A fitted model's guesses for real and hypothetical materials (not calculations)

Formula	Theory	Result
Fm-3m K2O(110) on P2/c MgWO4(010)	ML-r²SCAN+rVV10 with HSE06 band edges	valence-band edge of K2O above that of MgWO4 2.59 eV
K3OI (100)/tetragonal barium titanate (100) interface, fit 2	ML-r²SCAN+rVV10 with HSE06 band edges	valence-band edge of K3OI above that of BaTiO3 0.50 eV
Fm-3m CaF2(111) on P-3m1 MgBe2N2(0001)	ML-r²SCAN+rVV10 with HSE06 band edges	valence-band edge of CaF2 above that of MgBe2N2 -5.44 eV
BaAgP (0001)/YAG (110) interface	ML-r²SCAN+rVV10 with HSE06 band edges	valence-band edge of BaAgP above that of Y3Al5O12 4.25 eV
lanthanum nitride (100)/PZT 50/50 (110) [perovskite (100)] interface	ML-r²SCAN+rVV10 with HSE06 band edges	valence-band edge of LaN above that of Pb2ZrTiO6 1.20 eV
Ca2PI (10-11)/bismuth oxyselenide (103) interface	ML-r²SCAN+rVV10 with HSE06 band edges	valence-band edge of Ca2PI above that of Bi2O2Se 0.76 eV
cuprous oxide (111)/copper gallium diselenide (110) interface	ML-r²SCAN+rVV10 with HSE06 band edges	valence-band edge of Cu2O above that of CuGaSe2 -0.14 eV
I4/mmm SrO2(001) on Fm-3m PbS(100)	ML-r²SCAN+rVV10 with HSE06 band edges	valence-band edge of SrO2 above that of PbS -1.80 eV
hexagonal molybdenum disulfide (0001)/boron suboxide (01-12) interface	ML-r²SCAN+rVV10 with HSE06 band edges	valence-band edge of MoS2 above that of B6O 0.95 eV
indium antimonide (100)/germanium (100) interface	ML-r²SCAN+rVV10 with HSE06 band edges	valence-band edge of InSb above that of Ge -0.24 eV
cubic carbon (110)/magnesium bismuthate (110) interface	ML-r²SCAN+rVV10 with HSE06 band edges	valence-band edge of C above that of Bi2MgO6 0.38 eV
potassium phosphide (0001)/cubic germanium telluride (111) interface	ML-r²SCAN+rVV10 with HSE06 band edges	valence-band edge of K3P above that of GeTe -0.48 eV